* Hf(0001)/C(111) (diamond type): ML-r²SCAN+rVV10 with HSE06 band edges n-type Schottky barrier 4.00 eV
* Tl(0001) on CaF2(111) (fluorite structure): ML-r²SCAN+rVV10 with HSE06 band edges n-type Schottky barrier 3.21 eV
* Cd(0001)/Ca-terminated orthorhombic perovskite-structured CaZrO$_3$(010): ML-r²SCAN+rVV10 with HSE06 band edges n-type Schottky barrier 2.12 eV
* Rh(111) on LaInO3(100) (orthorhombic perovskite structure): ML-r²SCAN+rVV10 with HSE06 band edges n-type Schottky barrier 1.84 eV
* Ru(0001)/fluorite-structured PbF$_2$(110): ML-r²SCAN+rVV10 with HSE06 band edges n-type Schottky barrier 2.36 eV
* Pd(111)/Sn-terminated orthorhombic perovskite-structured CaSnO$_3$(010): ML-r²SCAN+rVV10 with HSE06 band edges n-type Schottky barrier 1.90 eV
* Os(0001) on LiYF4(101) (scheelite structure): ML-r²SCAN+rVV10 with HSE06 band edges n-type Schottky barrier 4.54 eV
* Cu(111) on HfGeO4(112) (scheelite structure): ML-r²SCAN+rVV10 with HSE06 band edges n-type Schottky barrier 2.96 eV
* Sc(0001)/scheelite-structured BaWO$_4$(001): ML-r²SCAN+rVV10 with HSE06 band edges n-type Schottky barrier 1.12 eV
* Pt(111)/ilmenite-structured MgTiO$_3$(10$\bar{1}$4): ML-r²SCAN+rVV10 with HSE06 band edges n-type Schottky barrier 1.90 eV
* Ag(001)/wurtzite-structured AlN(11$\bar{2}$0): ML-r²SCAN+rVV10 with HSE06 band edges n-type Schottky barrier 2.97 eV
* Rh(111)/paratellurite-structured TeO$_2$(101): ML-r²SCAN+rVV10 with HSE06 band edges n-type Schottky barrier 1.91 eV
* Ru(0001) on BP(110) (zinc blende structure): ML-r²SCAN+rVV10 with HSE06 band edges n-type Schottky barrier 1.39 eV
* Ga(010)/antifluorite-structured Li$_2$O(111): ML-r²SCAN+rVV10 with HSE06 band edges n-type Schottky barrier 5.30 eV
* Ta(110)/rutile-structured MgF$_2$(101): ML-r²SCAN+rVV10 with HSE06 band edges n-type Schottky barrier 2.82 eV
* Pd(111) on Ca-ended CaSnO3(010) (orthorhombic perovskite structure): ML-r²SCAN+rVV10 with HSE06 band edges n-type Schottky barrier 1.22 eV
* Mo(110)/B-type pentoxide-structured Ta$_2$O$_5$(100): ML-r²SCAN+rVV10 with HSE06 band edges n-type Schottky barrier 1.03 eV
* Ir(001)/fluorite-structured BaF$_2$(111): ML-r²SCAN+rVV10 with HSE06 band edges n-type Schottky barrier 4.16 eV
* V(110)/Ga$_2$O$_3$(0001) (corundum type): ML-r²SCAN+rVV10 with HSE06 band edges n-type Schottky barrier 0.53 eV
* Au(001) on LaInO3(001) (orthorhombic perovskite structure): ML-r²SCAN+rVV10 with HSE06 band edges n-type Schottky barrier 2.17 eV
* Re(0001)/In$_2$O$_3$(11$\bar{2}$0) (corundum type): ML-r²SCAN+rVV10 with HSE06 band edges n-type Schottky barrier -0.51 eV
* Cu(111)/Hf-terminated orthorhombic perovskite-structured SrHfO$_3$(101): ML-r²SCAN+rVV10 with HSE06 band edges n-type Schottky barrier 2.67 eV
* Sb(0001)/rock salt-structured SrO(001): ML-r²SCAN+rVV10 with HSE06 band edges n-type Schottky barrier 3.51 eV
* Au(111)/Mg-terminated cubic perovskite-structured KMgF$_3$(001): ML-r²SCAN+rVV10 with HSE06 band edges n-type Schottky barrier 5.48 eV
* V(110) on LaGaO3(120) (orthorhombic perovskite structure): ML-r²SCAN+rVV10 with HSE06 band edges n-type Schottky barrier 1.62 eV
* Rh(001) on LaScO3(001) (orthorhombic perovskite structure): ML-r²SCAN+rVV10 with HSE06 band edges n-type Schottky barrier 2.72 eV
* NiAl(110)/rhombohedral trifluoride-structured AlF$_3$(10$\bar{1}$0): ML-r²SCAN+rVV10 with HSE06 band edges n-type Schottky barrier 2.52 eV
* Pd(111) on HfGeO4(112) (scheelite structure): ML-r²SCAN+rVV10 with HSE06 band edges n-type Schottky barrier 3.34 eV
* Rh(001)/ZrO$_2$(101) (tetragonal zirconia type): ML-r²SCAN+rVV10 with HSE06 band edges n-type Schottky barrier 2.27 eV
* Al$_3$Sc(111)/Si-terminated X1 oxyorthosilicate-structured La$_2$SiO$_5$(010): ML-r²SCAN+rVV10 with HSE06 band edges n-type Schottky barrier 1.68 eV
* Pt$_3$Sn(111)/orthorhombic perovskite-structured SrHfO$_3$(001): ML-r²SCAN+rVV10 with HSE06 band edges n-type Schottky barrier 2.73 eV
* Mg(0001)/shcherbinaite-structured V$_2$O$_5$(001): ML-r²SCAN+rVV10 with HSE06 band edges n-type Schottky barrier 0.37 eV